Predictions of a model fitted to DFT.

We ran ML-r2SCAN + spin-orbit coupling on Cu3Na3P2 (space group R-3m, no. 166) and found that its valence-band spin-splitting energy is 0.0 meV.
When Sr3In2(SeO3)6 (space group R-3c) is calculated with ML-r2SCAN + spin-orbit coupling, the valence-band spin-splitting energy is 0.0 meV.
We ran ML-r2SCAN + spin-orbit coupling on SrZrBr6 (space group C2/m) and found that its valence-band spin-splitting energy is 0.0 meV.
When Cd3Cs2S4 (space group P21/m, no. 11) is calculated with ML-r2SCAN + spin-orbit coupling, the valence-band spin-splitting energy is 0.0 meV.
We ran ML-r2SCAN + spin-orbit coupling on SnPdSe3 (space group C2/m, no. 12) and found that its valence-band spin-splitting energy is 0.0 meV.
We ran ML-r2SCAN + spin-orbit coupling on TiCd3Li2O6 (space group C2/m, no. 12) and found that its valence-band spin-splitting energy is 0.0 meV.
When C10H4Br2N4S4 (space group P21/c) is calculated with ML-r2SCAN + spin-orbit coupling, the valence-band spin-splitting energy is 0.0 meV.
When SnGaIn2C2F11 (space group Ima2, no. 46) is calculated with ML-r2SCAN + spin-orbit coupling, the valence-band spin-splitting energy is 0.2 meV.
We ran ML-r2SCAN + spin-orbit coupling on CaMg3Tl6Br14 (space group P21) and found that its valence-band spin-splitting energy is 6.9 meV.
When Hg3SiSe2F6 (space group P-3m1) is calculated with ML-r2SCAN + spin-orbit coupling, the valence-band spin-splitting energy is 0.0 meV.
We ran ML-r2SCAN + spin-orbit coupling on Mg2GeS3 (space group P-3m1, no. 164) and found that its valence-band spin-splitting energy is 0.0 meV.
We ran ML-r2SCAN + spin-orbit coupling on Ca2Rb11H9O3 (space group P41212, no. 92) and found that its valence-band spin-splitting energy is 0.0 meV.
We ran ML-r2SCAN + spin-orbit coupling on YO2H2Cl (space group P21/m, no. 11) and found that its valence-band spin-splitting energy is 0.0 meV.
When InTlK2Br4 (space group P2/m, no. 10) is calculated with ML-r2SCAN + spin-orbit coupling, the valence-band spin-splitting energy is 0.0 meV.
When C18H22N4O4 (space group P-1, no. 2) is calculated with ML-r2SCAN + spin-orbit coupling, the valence-band spin-splitting energy is 0.0 meV.
We ran ML-r2SCAN + spin-orbit coupling on MgGe2F6 (space group C2/c) and found that its valence-band spin-splitting energy is 0.0 meV.
When Ca7V2HgW2O27 (space group Amm2) is calculated with ML-r2SCAN + spin-orbit coupling, the valence-band spin-splitting energy is 0.1 meV.
We ran ML-r2SCAN + spin-orbit coupling on C24H24Ga2O6 (space group P-1, no. 2) and found that its valence-band spin-splitting energy is 0.0 meV.
We ran ML-r2SCAN + spin-orbit coupling on ScV(CO3)2 (space group R-3) and found that its valence-band spin-splitting energy is 0.0 meV.
We ran ML-r2SCAN + spin-orbit coupling on Bi4MgCa6SrK2P2 (space group P-1, no. 2) and found that its valence-band spin-splitting energy is 0.0 meV.
We ran ML-r2SCAN + spin-orbit coupling on GaMgLa3Te7 (space group P63, no. 173) and found that its valence-band spin-splitting energy is 8.8 meV.
When Zn4CdO4Se (space group Imm2, no. 44) is calculated with ML-r2SCAN + spin-orbit coupling, the valence-band spin-splitting energy is 0.1 meV.
When LiMgInW3O12 (space group P-1) is calculated with ML-r2SCAN + spin-orbit coupling, the valence-band spin-splitting energy is 0.0 meV.
When HfRbPSe5 (space group C2/m, no. 12) is calculated with ML-r2SCAN + spin-orbit coupling, the valence-band spin-splitting energy is 0.0 meV.